The room-temperature ML-estimated band gap in Cs3Sb1.89Bi0.11Cl9 is 2.90 eV. The room-temperature ML-estimated band gap in Cu1.1Pt0.166Rh0.664Pd0.14Ge0.97S2.96 is 1.42 eV. The room-temperature ML-estimated band gap in RbSnNCl2 (space group Pm-3m) is 2.36 eV. The room-temperature ML-estimated band gap in Rb2AgInCl6 is 2.96 eV.